Values estimated by a neural network for possibly hypothetical materials (not simulated directly).

ML-r2SCAN+rVV10 run on ML PtS2 supported on Al (111) finished: unrelaxed work of separation = 0.8 J/m²
ML-r2SCAN+rVV10 run on monolayer PdSe2 on Mg(0001) finished: unrelaxed work of separation = 3.4 J/m²
ML-r2SCAN+rVV10 run on ML ZrS2 supported on TiN (110) finished: unrelaxed work of separation = 1.7 J/m²
ML-r2SCAN+rVV10 run on ML PtSe2 supported on Co (0001) finished: unrelaxed work of separation = 1.5 J/m²
ML-r2SCAN+rVV10 run on monolayer GeS on Sb(01-12) finished: unrelaxed work of separation = 0.4 J/m²
ML-r2SCAN+rVV10 run on ML TiS3 supported on Au (100) finished: unrelaxed work of separation = 0.7 J/m²
ML-r2SCAN+rVV10 run on ML MoTe2 supported on PdBi2 finished: unrelaxed work of separation = 0.3 J/m²
ML-r2SCAN+rVV10 run on ML PtSe2 supported on Ag (110) finished: unrelaxed work of separation = 0.9 J/m²